1. BaYCuS₃ [Cmcm, #63], Ag interstitial: an ML model of the study of a defect (r²SCAN, against HSE06's band edges) (remark: further charges may be stable) defect formation enthalpy at mid-gap E_F under the growth conditions most favourable to the defect 1.46 eV
2. Cd₂ZnTe₃ [Cc, #9], Cd-site Li, under the most favorable growth conditions for the defect: ML-r²SCAN+rVV10 with HSE06 band edges (remark: further charges may be stable) defect formation energy E^f for a mid-gap Fermi level 0.07 eV
3. Sr₂La₂Ge₂O₉ [P2₁/c, #14], O interstitial, under the most favorable growth conditions for the defect: ML-r²SCAN with HSE06 band edges (remark: further charges may be stable) defect formation energy E^f for a mid-gap Fermi level 1.43 eV
4. C₁₀H₁₃Cl₂NO₄ [P1̄, #2], O interstitial, under the most favorable growth conditions for the defect: ML-r²SCAN with HSE06 band edges (remark: further charges may be stable) defect formation energy E^f for a mid-gap Fermi level 1.63 eV
5. Ag3Cu3P2S8 [P1], interstitial N: an ML model of the study of a defect (r²SCAN, against HSE06's band edges) (remark: further charges may be stable) defect formation enthalpy at mid-gap E_F under the growth conditions most favourable to the defect 2.89 eV
6. CaZrN₂ [I4₁/amd, #141], Ca-site vacancy, under the most favorable growth conditions for the defect: ML-r²SCAN with HSE06 band edges (remark: further charges may be stable) defect formation energy E^f for a mid-gap Fermi level 3.35 eV
7. Zr₂N₂Se [P6₃/mmc, #194], Se-site Sb, under the most favorable growth conditions for the defect: ML-r²SCAN with HSE06 band edges (remark: further charges may be stable) defect formation energy E^f for a mid-gap Fermi level 1.37 eV
8. MgCd2S3 [Cc], interstitial H: an ML model of the study of a defect (r²SCAN+rVV10, against HSE06's band edges) (remark: further charges may be stable) defect formation enthalpy at mid-gap E_F under the growth conditions most favourable to the defect 1.44 eV